Machine-learning estimates

[ML-HSE06] Fe6CoNi12Ag2Rh3 (P212121): predicted band gap = 0.00 eV
[an ML model of a learned potential] amorphous Mg45Ti29Si26 oxide: mass density = 3.23 g/cm^3
[ML-HSE06+SOC] In₀.₄₃₇₅Ga₀.₅₆₂₅As₀.₁₈₇₅P₀.₈₁₂₅/InAlAs (In fraction 0.5) heterojunction grown on GaAs(001) (remark: this method failed a lab check): valence band lineup (In₀.₄₃₇₅Ga₀.₅₆₂₅As₀.₁₈₇₅P₀.₈₁₂₅ measured from In₀.₅Al₀.₅As) = -0.24 eV
[ML-HSE06] Bi6 O18 Te1 Ti3 (P1), (01-1) surface plane, from the bulk band edges: valence band maximum below the vacuum level = 7.32 eV
[ML-r2SCAN] half-Heusler LiZnSb: bulk modulus B_0 = 49.8 GPa
[ML-r2SCAN] Sc2ZnAl3 (R-3m): room-temperature resistivity = 17.3 uOhm cm
[ML-r2SCAN+rVV10] amorphous Si81Li19 oxide (remark: a learned potential made the glass): energy of formation ΔE_f = -2.91 eV/atom
[ML-r2SCAN, quasi-harmonic to first order] La-Y-Rh-Ga compound LaYRh₂Ga₂ (P-3m1): α_V/3 at 300 K (r2SCAN) = 11.5 ppm/K
[ML-r2SCAN] a-ZrO₂ with a crystalline W₃Ti metal gate (remark: a learned potential made the glass; this method failed a lab check): Φ_m,eff = 3.85 eV
[ML-r2SCAN+rVV10] amorphous Al₀.₄₉Te₀.₃₉As₀.₁₂ (remark: a learned potential made the glass): energy of formation ΔE_f = -0.34 eV/atom
[ML-r2SCAN+rVV10] amorphous La₀.₄₄In₀.₃₂Zr₀.₁₂Al₀.₁₂Ox (remark: a learned potential made the glass): mass density = 6.01 g/cm^3
[ML-HSE06] CuNiTe₂ (copper nickel telluride) (P-4m2): predicted band gap = 0.00 eV
[ML-r2SCAN] Mo-Zn compound Mo₆Zn₇ (R-3m): G-modulus = 104 GPa
[ML-r2SCAN+rVV10 with HSE06 band edges] Ba₂ZrO₄(001)/InI(010) interface: valence band lineup (Ba₂ZrO₄ measured from InI) = -1.74 eV
[ML-r2SCAN+rVV10] hexagonal YSi₂(10-10)/Te₂O₅(001) (remark: this method failed a lab check): ideal work of separation (W_sep) = 1.77 J/m^2
[ML-r2SCAN+rVV10] B4 Fe1 H9 N2 O2 S1 (C2/m): predicted band gap = 1.50 eV
[ML-r2SCAN+rVV10] amorphous HfTiSiOx (Hf:Ti:Si = 60:28:12) (remark: a learned potential made the glass): energy of formation ΔE_f = -3.52 eV/atom
[ML-r2SCAN] NiNaS₂ (nickel sodium sulfide) (I2₁2₁2₁): electron effective mass = 1.53 m_e
[ML-r2SCAN with hybrid band edges] GaN channel with an a-Y₀.₈Ti₀.₂O₁.₆ dielectric (remark: a learned potential made the glass; this method failed a lab check): conduction band discontinuity (Y₀.₈Ti₀.₂O₁.₆ relative to GaN) = 1.40 eV
[ML-r2SCAN+rVV10] Ti-Cu-Zn-Ga compound Ti₃Cu₂ZnGa₆ (I4/mmm): predicted band gap = 0.00 eV
[ML-HSE06+SOC] ZnCdSe (Zn fraction 0.4375)/ZnMgSe (Zn fraction 0.25) heterojunction grown on In₀.₅₆₂₅Al₀.₄₃₇₅As₀.₃₁₂₅P₀.₆₈₇₅(001) (remark: this method failed a lab check): conduction band lineup (Zn₀.₂₅Mg₀.₇₅Se measured from Zn₀.₄₃₇₅Cd₀.₅₆₂₅Se) = 0.81 eV
[ML-r2SCAN+rVV10] Y(0001)–α-In₂Se₃ monolayer (tetrahedral In down) interface: work per unit area to rigidly separate the interface = 5.78 J/m^2
[ML-HSE06] As2 O8 Sr1 Zn2 (P-3): electronic part of the relative permittivity (ε_el) = 2.70
[ML-r2SCAN+rVV10] amorphous Se₀.₉₃Sr₀.₀₇ (remark: a learned potential made the glass): E = 13.3 GPa